Estimated by a model fitted to DFT

Within ML-r²SCAN+rVV10, P63/mmc LiNbO2(0001) on Fm-3m NaBr(100) is found to have a W$_{sep}$ of 0.49 J/m2.
Fm-3m BaSe(100) grown on P4/nmm SrHBr(001) was studied in ML-r²SCAN+rVV10, where its W$_{sep}$ equals 0.22 J/m2.
Within ML-r²SCAN+rVV10, P4$_2$/mnm MoO$_2$(100) grown on P6/mmm BaAg$_5$(10-10) is found to have a W$_{sep}$ of 1.59 J/m2.
Within ML-r²SCAN+rVV10, Fm-3m YSe(100) grown on I-42d CuAlSe$_2$(110) (remark: this method failed a lab check: work of separation) is found to have a W$_{sep}$ of 0.84 J/m2.
Within ML-r²SCAN+rVV10, Fd-3m YIr$_2$(100) grown on Fm-3m Cu(110) is found to have a W$_{sep}$ of 3.42 J/m2.
Within ML-r²SCAN+rVV10, Pm-3m ZrRu(111) grown on Pnma Sb$_2$Se$_3$(100) (remark: this method failed a lab check: work of separation) is found to have a W$_{sep}$ of 2.82 J/m2.
Pm-3m AuZn(111) grown on P6$_3$/mmc Zr(0001) was studied in ML-r²SCAN+rVV10, where its W$_{sep}$ equals 3.42 J/m2.
P6$_3$/mcm Hf$_5$Si$_3$(10-11) grown on Pnnm Pd$_2$B(110) was studied in ML-r²SCAN+rVV10, where its W$_{sep}$ equals 3.66 J/m2.
Within ML-r²SCAN+rVV10, F-43m ZnS(110) on Ia-3 Ho2O3(110) is found to have a W$_{sep}$ of 1.37 J/m2.
C2/c Pd$_5$B$_2$(100) grown on Pnna BiNbO$_4$(010) was studied in ML-r²SCAN+rVV10 (remark: this method failed a lab check: work of separation), where its W$_{sep}$ equals 1.39 J/m2.
Within ML-r²SCAN+rVV10, Fm-3m ZrN(100) grown on I4/mcm Hf$_2$Ge(101) is found to have a W$_{sep}$ of 2.5 J/m2.
P6$_3$/mmc Nb$_2$AlC(0001) grown on P4/nmm WO$_3$(001) was studied in ML-r²SCAN+rVV10 (remark: this method failed a lab check: work of separation), where its W$_{sep}$ equals 2.87 J/m2.
Within ML-r²SCAN+rVV10, Im-3m Li(110) grown on P-3m1 Sm$_2$O$_2$S(01-11) (remark: this method failed a lab check: work of separation) is found to have a W$_{sep}$ of 1.28 J/m2.
Within ML-r²SCAN+rVV10, F-43m SiC(110) grown on P3$_1$21 BaZnO$_2$(10-10) is found to have a W$_{sep}$ of 2.72 J/m2.
Within ML-r²SCAN+rVV10, I4/mmm WSi2(110) on Cmcm Nb2B3(111) is found to have a W$_{sep}$ of 3.67 J/m2.
Within ML-r²SCAN+rVV10, Pm-3m NbO(110) grown on C2/m SrBi$_2$O$_4$(100) (remark: this method failed a lab check: work of separation) is found to have a W$_{sep}$ of 1.09 J/m2.
Fm-3m SrO(100) grown on Pm-3m TlCl(100) was studied in ML-r²SCAN+rVV10, where its W$_{sep}$ equals 0.41 J/m2.
Within ML-r²SCAN+rVV10, C2/c Nb$_2$O$_5$(100) grown on Fm-3m Ba$_2$MgWO$_6$(111) is found to have a W$_{sep}$ of 1.3 J/m2.
Pm-3m ScPt(111) grown on Cmcm TiSi$_2$(021) was studied in ML-r²SCAN+rVV10, where its W$_{sep}$ equals 3.07 J/m2.
Within ML-r²SCAN+rVV10, P4/mmm CoPt(001) on Fm-3m Rh2P(100) is found to have a W$_{sep}$ of 4.95 J/m2.
Within ML-r²SCAN+rVV10, P4$_2$/mnm IrO$_2$(100) grown on P6$_3$/mmc Tl(10-11) is found to have a W$_{sep}$ of 1.64 J/m2.
Within ML-r²SCAN+rVV10, P-62m Pd$_2$Ge(10-10) grown on C2/m Ta$_2$Te$_3$(20-1) is found to have a W$_{sep}$ of 1.14 J/m2.
Pm-3m YMg(100) grown on P-3m1 HfS$_2$(0001) was studied in ML-r²SCAN+rVV10 (remark: this method failed a lab check: work of separation), where its W$_{sep}$ equals 2.13 J/m2.
Within ML-r²SCAN+rVV10, P-42$_1$c Pd$_4$Se(100) grown on Immm CsS(101) (remark: this method failed a lab check: work of separation) is found to have a W$_{sep}$ of 1.29 J/m2.
Within ML-r²SCAN+rVV10, Pnnm NiSb$_2$(101) grown on P6$_3$/mmc CuS(0001) is found to have a W$_{sep}$ of 1.05 J/m2.
P4/mmm SrNb4O6(001) on Fm-3m TaN(100) was studied in ML-r²SCAN+rVV10, where its W$_{sep}$ equals 1.29 J/m2.
Fm-3m PbTe(100) on Fm-3m MgS(100) was studied in ML-r²SCAN+rVV10, where its W$_{sep}$ equals 0.35 J/m2.
R-3c Cr$_2$O$_3$(0001) grown on R-3c GaF$_3$(0001) was studied in ML-r²SCAN+rVV10, where its W$_{sep}$ equals 1.26 J/m2.
Within ML-r²SCAN+rVV10, Pm-3m TiRu(100) grown on Imm2 Cu$_2$GeTe$_3$(010) is found to have a W$_{sep}$ of 2.63 J/m2.
Within ML-r²SCAN+rVV10, C2/m Sr$_2$Ru$_3$O$_{10}$(100) grown on Fm-3m SrCl$_2$(111) (remark: this method failed a lab check: work of separation) is found to have a W$_{sep}$ of 0.31 J/m2.
Within ML-r²SCAN+rVV10, Pm-3m NdCd(100) grown on P6$_3$/mmc Ta$_3$AlC$_2$(0001) is found to have a W$_{sep}$ of 3.18 J/m2.
Within ML-r²SCAN+rVV10, CuZn(110) deposited on TiO$_2$(110) (rutile structure) (remark: this method failed a lab check: a work of adhesion's change between two substrates) is found to have a W$_{sep}$ of 1.12 J/m2.